Estimates, from a fitted model

As discussed, the ML-estimated bulk modulus B of B4Mg3Nb6O24 is 145 GPa.